However they are worded, all statements below give machine-learned estimates of the named method's results, not calculations or measurements. Some random noise has been added.

For the Ge_Ca substitutional defect with an extra W atom between lattice sites as its nearest neighbour in fluorite CaF2, the surrogate HSE06 complex binding energy (sum of the two neutral formation energies minus that of the neutral pair) is 1.8 eV.
Here the binding energy (cost of moving the two defects far apart, all species neutral) for the nearest-neighbour configuration of the Au_i defect and H occupying one Si site in SiGe (F-43m) is given by surrogate HSE06 as 2.8 eV.
For a film of Cr(110) on β-silicon nitride-type Si3N4(10-10) with F at 0.56 monolayer coverage at the interface (remark: not checked against measurements), we find the surrogate r2SCAN work of adhesion (energy per area to part the interface into relaxed surfaces, leaving the impurity where the energy is lower) to be 0.5 J/m2.
The binding energy (cost of moving the two defects far apart, all species neutral) obtained with surrogate HSE06 for an extra C atom between lattice sites directly beside substitutional In on the B site in bulk hexagonal BN is 0.7 eV.
With the surrogate HSE06 functional, the capture energy (drop in energy on adding one neutral interstitial to the neutral cluster) for a dopant-vacancy complex of composition S2V in silicon after capturing one Cu atom in an interstitial position works out to 3.1 eV.
System: the defect in Ge made by adding a single Ni interstitial to a vacancy whose nearest neighbours include four Be (remark: all defects neutral); functional: surrogate HSE06; incremental interstitial binding energy: about 1.6 eV.
With surrogate r2SCAN, the segregation energy (best interface site versus semiconductor bulk, negative values favour pile-up) for Te at a site normally held by Si at the GdSi2/Si(001) interface (remark: an idealized interface) is -2.9 eV.
Property: work of separation; system: Re(0001) on YVO4(100) (zircon structure) with N at 1/3 monolayer coverage between them (remark: not checked against measurements); surrogate r2SCAN value: about 1.0 J/m².
The total complex binding energy (summed formation energies of the neutral constituents minus that of the neutral cluster) obtained with surrogate HSE06 for a complex of one vacancy and one Sb and two Ga on adjoining lattice sites in Ge is 2.71 eV.
Using surrogate r2SCAN+rVV10, we find that the relaxed separation energy per unit area for the Au(001)/CuAl2-type Ni2B(112) boundary decorated with a sheet density of 1.3e15 N atoms per cm² (remark: this method has passed no lab check, and failed one on pairs that react) is 0.66 J/m².
What does surrogate r2SCAN give for the interfacial segregation energy (energy at the preferred interface site, taking the semiconductor interior as zero) of an interstitial Ti atom at the interface that SiGe(110) forms with Ru2Si (Co2Si type) (remark: an idealized interface)? -2.0 eV.
The surrogate r2SCAN prediction for the segregation energy (energy change on moving the dopant from inside the semiconductor to its most stable interface site) of the Zn/Si(110) interface with an extra Au atom between lattice sites (remark: an idealized interface) is -2.5 eV.
For the dopant segregation energy of a single As atom replacing Ge sitting between the TiC film and the Ge(111) surface (remark: an idealized interface), surrogate r2SCAN yields -1.6 eV.
For the interfacial work of separation (both surfaces relaxed, impurity retained by the one that binds it more strongly) of the Rh(111)/calcite-type CaCO3(10-14) boundary decorated with 0.85 ML of S (remark: not checked against measurements), surrogate r2SCAN yields 0.0 J/m2.
Evaluating the defect-pair binding energy for an extra Ru atom between lattice sites in the first coordination shell of the Zr interstitial in ZrO2 (P21/c) (remark: all defects neutral) with surrogate HSE06 gives about 0.8 eV.
